ML estimates for known or invented materials (not calculations).

crystal	space group	method	mean electron effective mass [m_e]
ordered CdSe₀.₈S₀.₂	I-4	ML-r2SCAN+rVV10	0.114